Machine-learning estimates, not calculations

formula, system, method, remark, E(0/-1) − E_VBM [eV]
polar orthorhombic HfO2, Ca_Hf-Fe_Hf pair, surrogate HSE06, shallow levels aren't counted, 1.27